Estimates for ideal, clean interfaces

We ran ML-estimated r2SCAN+rVV10 on the Fe(110)/anti-anatase-type Mo2N(001) interface (remark: this method has passed no lab check, and failed one on pairs that react) and found that its W_sep is 4 J/m².

When Au(100) on Cs2TeCl6(110) is calculated with ML-estimated r2SCAN+rVV10 (remark: this method failed a lab check: work of separation), the W_sep is 0.4 J/m².

We ran ML-estimated r2SCAN+rVV10 on NaBr(110) on TiS3(001) and found that its W_sep is 0.2 J/m².

We ran ML-estimated r2SCAN+rVV10 on Fm-3m Al(110) on P63/mmc MnTe(10-12) (remark: this method failed a lab check: work of separation) and found that its W_sep is 0.8 J/m².

We ran ML-estimated r2SCAN+rVV10 on YIr2(100) on Nb3Ge(111) and found that its W_sep is 4.3 J/m².

When the RuAl(110)/Sr-terminated orthorhombic perovskite-type SrSnO3(010) interface is calculated with ML-estimated r2SCAN+rVV10 (remark: this method failed a lab check: a work of adhesion's change between two substrates), the W_sep is 0.9 J/m².

When BaAg2(011) on Be(0001) is calculated with ML-estimated r2SCAN+rVV10, the W_sep is 1.7 J/m².

When CrB4(100) on Pt(110) is calculated with ML-estimated r2SCAN+rVV10, the W_sep is 5 J/m².